Learned estimates of DFT results for materials that may not exist.

compound; functional; result
R-3m RbLaSe2(0001) on C2/c Nb2O5(100); ML-r2SCAN+rVV10 with HSE06 band edges; electron barrier from Nb2O5 into RbLaSe2 2.61 eV
zirconia (001) [P42/nmc] deposited on AgScO2 (0001) [R-3m]; ML-r2SCAN+rVV10 with HSE06 band edges; electron barrier from AgScO2 into ZrO2 -1.77 eV
P42/mnm ZnF2(101) on I-42d CuGaS2(101); ML-r2SCAN+rVV10 with HSE06 band edges; electron barrier from CuGaS2 into ZnF2 0.08 eV
cadmium chloride (0001) [R-3m] deposited on magnesium aluminate (111) [Fd-3m]; ML-r2SCAN+rVV10 with HSE06 band edges; electron barrier from MgAl2O4 into CdCl2 -5.11 eV